Machine-learning estimates, not calculations

Formula & Theory & Work of separation W$_{sep}$ [J/m^2] \\
\hline
cubic Yb (111)/tetragonal Sn (101) interface & ML-estimated r2SCAN+rVV10 & 1.84 \\